Predictions of a model fitted to DFT for known or invented materials (not simulated directly).

| Formula | Space group | Theory | Direct optical absorption coefficient α at λ = 589 nm [per μm] |
|---|---|---|---|
| BiMoWO6 | Cc | ML-r2SCAN+U shifted to the HSE06 gap | 8.1 |
| Rh4(Ta4O13)(TaO4)(Ta2O7) | P-1, #2 | ML-r2SCAN+U shifted to the HSE06 gap | 6.1 |
| Ba2LuCu2InO7 | P4/mmm, #123 | ML-r2SCAN shifted to the HSE06 gap | 0.0 |
| Rb5NpO6 | C2/m, #12 | ML-r2SCAN shifted to the HSE06 gap | 0.0 |
| KAgSn2Br6 | P1 | ML-r2SCAN+rVV10 shifted to the HSE06 gap | 0.0 |
| Na2Mg(CO3)2 | C2/m, #12 | ML-r2SCAN shifted to the HSE06 gap | 0.0 |
| C5H5NIBr | P-1 | ML-r2SCAN+rVV10 shifted to the HSE06 gap | 0.0 |
| Li3Sc(AlO3)2 | P21/c | ML-r2SCAN shifted to the HSE06 gap | 0.0 |
| LiYTeS | P3m1, #156 | ML-r2SCAN+rVV10 shifted to the HSE06 gap | 0.0 |
| Sr3Ge2O7 | I4/mmm, #139 | ML-r2SCAN shifted to the HSE06 gap | 0.0 |
| PtS2I2 | C2/m, #12 | ML-r2SCAN+rVV10 shifted to the HSE06 gap | 39.1 |
| C16H15NO4S | P-1 | ML-r2SCAN+rVV10 shifted to the HSE06 gap | 0.0 |
| Ho4InSbS9 | Aea2, #41 | ML-r2SCAN shifted to the HSE06 gap | 0.0 |
| Si9H9F3N4O4 | P-1, #2 | ML-r2SCAN+rVV10 shifted to the HSE06 gap | 0.0 |
| CsBa2Mg2F9 | R3m | ML-r2SCAN shifted to the HSE06 gap | 0.0 |
| Na3Sc(AlO3)2 | P2_1/c, #14 | ML-r2SCAN shifted to the HSE06 gap | 0.0 |
| Rb3Re3SeS2O9 | P2_1, #4 | ML-r2SCAN shifted to the HSE06 gap | 0.0 |
| K2ZnMn2O6 | C2/m, #12 | ML-r2SCAN+U shifted to the HSE06 gap | 0.0 |
| Ta3O6N | Cm | ML-r2SCAN shifted to the HSE06 gap | 0.0 |
| K2ReOS5 | I4mm, #107 | ML-r2SCAN+rVV10 shifted to the HSE06 gap | 0.1 |
| CdP2O7 | P2_1, #4 | ML-r2SCAN+U shifted to the HSE06 gap | 0.0 |
| C12H9RhO3Se2 | P-1 | ML-r2SCAN+rVV10 shifted to the HSE06 gap | 0.1 |
| TlNaUSe3 | Cmcm, #63 | ML-r2SCAN+rVV10 shifted to the HSE06 gap | 0.1 |
| Cs2KSc2Ag3Cl12 | P-1, #2 | ML-r2SCAN shifted to the HSE06 gap + SOC | 0.0 |
| HoZnUO6 | P312, #149 | ML-r2SCAN shifted to the HSE06 gap | 0.0 |
| Li2CuI4 | C2/m, #12 | ML-r2SCAN shifted to the HSE06 gap | 14.4 |
| RbTl2AuBr10 | C2, #5 | ML-r2SCAN+rVV10 shifted to the HSE06 gap | 0.9 |
| C24H22AgF4O8 | P-1, #2 | ML-r2SCAN+rVV10 shifted to the HSE06 gap | 0.0 |
| Rb4AtPbBr5 | P-3m1, #164 | ML-r2SCAN shifted to the HSE06 gap + SOC | 0.0 |
| CsCoGaF6 | Imma, #74 | ML-r2SCAN+U shifted to the HSE06 gap | 0.0 |
| CaCo2Ge4O12 | C2 | ML-r2SCAN+U shifted to the HSE06 gap | 0.0 |
| Pb3W2O9 | R-3c, #167 | ML-r2SCAN shifted to the HSE06 gap | 0.0 |